Estimated by a model fitted to DFT

crystal & theory & remark & ideal work of separation [J m⁻²] \\
\hline
BaNb7O9(001) (P4/mmm) with a titanium diantimonide (110) (I4/mcm) overlayer & ML-estimated r2SCAN+rVV10 & - & 0.9 \\
magnesium tetraboride (001) (Pnma) with a chromium aluminum carbide (10-10) (P63/mmc) overlayer & ML-estimated r2SCAN+rVV10 & this method failed a lab check: work of separation & 2.1 \\
germanium(110) (Fd-3m) with a Gd2BiO2(001) (I4/mmm) overlayer & ML-estimated r2SCAN+rVV10 & this method failed a lab check: work of separation & 2.3 \\
P4/nmm TaMoN(001) on Fm-3m Cu(100) & ML-estimated r2SCAN+rVV10 & - & 2 \\
vanadium aluminum carbide (0001) (P63/mmc) with a platinum monogermanide (001) (Pnma) overlayer & ML-estimated r2SCAN+rVV10 & - & 3.7 \\
hafnium carbide (100) (Fm-3m) with a TiRu(110) (Pm-3m) overlayer & ML-estimated r2SCAN+rVV10 & - & 3.3 \\
Fm-3m K2SnCl6(100) on P212121 ZnO2H2(001) & ML-estimated r2SCAN+rVV10 & - & 0.4 \\
lanthanum fluorosulfide (001) (P4/nmm) with a cadmium sulfide (110) (F-43m) overlayer & ML-estimated r2SCAN+rVV10 & - & 0.7 \\
I4/mmm Ba3In2O6(001) on R-3m KLaS2(10-14) & ML-estimated r2SCAN+rVV10 & - & 1.3 \\
strontium stannate (001) (Pnma) with a ScPt3(110) (Pm-3m) overlayer & ML-estimated r2SCAN+rVV10 & this method failed a lab check: work of separation & 2.3 \\
Fd-3m Si(111) on C2/c BiO2(001) & ML-estimated r2SCAN+rVV10 & - & 3.7 \\
InGaSb2(100) (P-4m2) [zincblende (110)] with a cuprous chromite (1-102) (R-3m) overlayer & ML-estimated r2SCAN+rVV10 & - & 0.6 \\
CaAg(111) (Cmcm) with a niobium diselenide (0001) (P63/mmc) overlayer & ML-estimated r2SCAN+rVV10 & - & 1.9 \\
cobalt aluminate (100) (Fd-3m) with a strontium zirconate (010) (Pnma) overlayer & ML-estimated r2SCAN+rVV10 & - & 2.3 \\
AgMg(110)/orthorhombic perovskite-structured lanthanum gallate (120) & ML-estimated r2SCAN+rVV10 & this method failed a lab check: a work of adhesion's change between two substrates & 1.3 \\
Pnma TiSi(210) on R-3c GaF3(01-12) & ML-estimated r2SCAN+rVV10 & this method failed a lab check: work of separation & 1.1 \\
copper(I) chloride (110) (F-43m) with a NaHoS2(10-14) (R-3m) overlayer & ML-estimated r2SCAN+rVV10 & - & 0.7 \\
I4/mcm CoSn2(110) on Pm-3m LiTl(110) & ML-estimated r2SCAN+rVV10 & - & 1.3 \\
antimony(0001)/FeB-structured zirconium monosilicide (111) & ML-estimated r2SCAN+rVV10 & this method has passed no lab check, and failed one on pairs that react & 1.1 \\
barium(110)/BaO-terminated cubic perovskite-structured barium stannate (001) & ML-estimated r2SCAN+rVV10 & this method failed a lab check: a work of adhesion's change between two substrates & 0.9 \\
rubidium hexachloroplatinate (110) (Fm-3m) with a tin dioxide (110) (P42/mnm) overlayer & ML-estimated r2SCAN+rVV10 & - & 0.4 \\
copper cadmium germanium selenide (001) (I-42m) with a zirconium monosulfide (001) (P4/nmm) overlayer & ML-estimated r2SCAN+rVV10 & this method failed a lab check: work of separation & 0.4 \\
Cu2SiS3(010) (Cc) with a scandium dodecaboride (110) (Fm-3m) overlayer & ML-estimated r2SCAN+rVV10 & this method failed a lab check: work of separation & 2.5 \\
Pm-3m MgPd(110) on Pm-3m TiTc(111) & ML-estimated r2SCAN+rVV10 & - & 2.9 \\
thorium mononitride (100) (Fm-3m) with a dihafnium silicide (101) (I4/mcm) overlayer & ML-estimated r2SCAN+rVV10 & - & 2.3 \\
V3Sb(111) (Pm-3n) with a PdCoO2(0001) (R-3m) overlayer & ML-estimated r2SCAN+rVV10 & - & 5.1 \\
iron palladium (001) (P4/mmm) with an yttrium sesquicarbide (100) (I-43d) overlayer & ML-estimated r2SCAN+rVV10 & - & 3.1 \\
Fm-3m Ni(111) on Cmcm ZrSi2(021) & ML-estimated r2SCAN+rVV10 & - & 3.6 \\
R-3m MoB2(10-14) on Pm-3m NdHg(100) & ML-estimated r2SCAN+rVV10 & - & 3 \\
zirconium monosulfide (001) (P4/nmm) with a dicobalt silicide (001) (Pnma) overlayer & ML-estimated r2SCAN+rVV10 & - & 2.3 \\
indium phosphide (100) (F-43m) with a KNdS2(10-14) (R-3m) overlayer & ML-estimated r2SCAN+rVV10 & - & 0.8 \\
V3Sb(100) (Pm-3n) with a tantalum digermanide (10-10) (P6222) overlayer & ML-estimated r2SCAN+rVV10 & - & 3.9 \\